Estimated by a model fitted to DFT

estimated r2SCAN+rVV10 predicts that yttrium monosilicide (001) with a pentatungsten trisilicide (101) overlayer has an interfacial work of separation of 2.94 J m-2.

estimated r2SCAN+rVV10 gives ferric oxide (0001) with a zirconium disilicide (021) overlayer (remark: this method failed a lab check: work of separation) an interfacial work of separation of 1.77 J m-2.